# Machine-learning estimates for materials that may not exist

We ran ML-r2SCAN with HSE06 band edges on the magnesium vacancy in MgCa2Na4Si2N6 (C2/m, monoclinic) (in the growth that favours it most) (remark: further charges may be stable) and found that its defect formation energy at mid-gap is 2.4 eV.
When a niobium atom occupying a copper lattice site in Cu2Mn2GeO8 (Pnma, orthorhombic) (in the growth that favours it most) is calculated with ML-r2SCAN with HSE06 band edges (remark: further charges may be stable), the defect formation energy at mid-gap is 1.9 eV.
We ran ML-r2SCAN+rVV10 with HSE06 band edges on a europium atom occupying a cadmium lattice site in Ho4CdN4S (R3m, rhombohedral) (in the growth that favours it most) (remark: further charges may be stable) and found that its defect formation energy at mid-gap is 0.8 eV.
We ran ML-r2SCAN+rVV10 with HSE06 band edges on a carbon atom occupying a nitrogen lattice site in Ba3SbN (P63/mmc, hexagonal) (in the growth that favours it most) (remark: further charges may be stable) and found that its defect formation energy at mid-gap is 2.0 eV.